Estimates, from a fitted model

# ML-estimated fundamental gap [eV]; ML-estimated heat conductivity [W/(m K)]; ML-estimated Vickers hardness H_V [gigapascals]; ML-estimated Debye temperature [K]; ML-estimated enthalpy of formation [eV/atom]
Ge0.1Pb0.9Se0.8S0.2: 0.31 0.9 0.63 172 -0.48
H4PtB2Cl2: 4.2 2.2 1.31 178 -0.42
Na0.2Li0.8TbCl4O12: 6.9 1.4 1.67 273 -0.73
Lu0.4Yb0.6VO4: 3.7 4.5 8.1 417 -3.1
Ba2MgO2Cl2: 5.1 1.5 2.72 291 -3.0
Sb2Se2.78S0.22: 1.2 0.79 0.81 175 -0.26
NaYTe3: 0.80 3.8 1.54 161 -1.2
TiO0.04S1.96: 0.77 5.1 1.64 328 -1.5
Sr0.98Y0.02Al4O7: 6.2 4.5 8.8 564 -3.5
Sr2CdN2: 1.3 3.2 4.07 311 -0.55
KCdB0.2C2.8S3As3: 2.5 1.4 1.83 161 -0.04
Mg6Ge16Si6.3P0.7: 0.8 7.3 4.60 348 -0.07
C4H6SbCl0.03N1.97IF6: 3.2 1.1 1.31 183 -0.79
Ge2H2Li2O8Sn: 4.6 2.4 4.11 446 -1.9
CeZn3As3: 0.33 2.5 3.79 280 -0.66
Ge3As2: 0.78 6.7 3.23 298 -0.05
Cd0.15Mg0.85Te: 2.9 2.4 1.09 185 -1.0
Bi4ZnS7: 1.1 0.8 1.49 205 -0.42
Cs1.95Cu0.05S (Fm-3m): 2.7 0.60 0.53 117 -1.2
BaSrIn4Hg3O11: 2.5 1.5 5.0 271 -1.7
Rb0.8Tl0.2ClO3: 6.0 0.9 0.91 196 -0.75
NaDy0.16La0.84Se2: 2.8 1.6 1.52 225 -1.9
Mg0.2Ni0.8O: 3.9 17 7.5 640 -1.6
CaZr0.999Bi0.001O3: 5.6 4.2 9.2 605 -3.7